Machine-learning estimates, not calculations

With ML-HSE06, we obtain for a vacancy on the silicon site beside a tin atom occupying a germanium site in zinc-blende SiGe (an ordered alloy) a neutral binding energy of 0.78 eV. With ML-predicted HSE06, we obtain for the Be_In-K_i pair in zinc-blende InP a neutral binding energy of 1.8 eV. With ML-estimated HSE06, we obtain for Nb on the Ga site next to a Ga vacancy in CuAu-I ordered InGaAs2 (P-4m2) (an ordered alloy) a binding energy (positive if they attract) (Fermi level at mid-gap) of 1.3 eV. With ML-estimated HSE06, we obtain for a complex of an interstitial C atom and the Ga-on-C substitution at nearest-neighbour separation in C (Fd-3m) an equilibrium binding energy at the conduction band's bottom of 1.41 eV. With ML-HSE06, we obtain for a complex of a C_N substitution and silicon substituting for nitrogen in wurtzite AlN a binding energy of the +1 complex of 1.82 eV. With surrogate HSE06, we obtain for substitutional chlorine on the carbon sublattice paired with a chlorine interstitial in 4H-SiC a binding energy with the Fermi level at the conduction band's bottom of 0.96 eV. With ML-predicted HSE06, we obtain for Ag on Ga's site next to Hf on Ga's site in β-Ga2O3 (C2/m) a binding energy (positive if they attract) (Ag_Ga(+1) + Hf_Ga(+1) → Ag_Ga–Hf_Ga(+2)) of -0.2 eV. With estimated HSE06, we obtain for the Be_Zr-In_Zr pair in baddeleyite (ZrO2) a binding energy (positive if they attract) (Be_Zr(+1) + In_Zr(-1) → Be_Zr–In_Zr(0)) of 1.02 eV. Calculations on the 1NN complex of the Te-on-N substitution with Ta at a site normally held by Si in β-Si3N4 with surrogate HSE06 yield a fixed-charge binding energy for Ta_Si(0) + Te_N(-1) → Ta_Si–Te_N(-1) of 2.02 eV. With ML-HSE06, we obtain for one C atom in an interstitial position with Na substituting for Si as its nearest neighbour in α-quartz SiO2 a defect-pair binding energy for Na_Si(-3) + C_i(0) → Na_Si–C_i(-3) of 1.16 eV. With estimated HSE06, we obtain for K on Zr's site next to a vacancy of Zr in zircon-type ZrSiO4 a binding energy (positive if they attract) (K_Zr(-1) + v_Zr(0) → K_Zr–v_Zr(-1)) of 2.3 eV. Calculations on iron in place of one indium atom next to gallium replacing a zinc atom in InGaZnO4 (P2/m) (an ordered alloy) with surrogate HSE06 yield a stabilization energy of the pair in Fe_In(-1) + Ga_Zn(+1) → Fe_In–Ga_Zn(0) of 0.42 eV.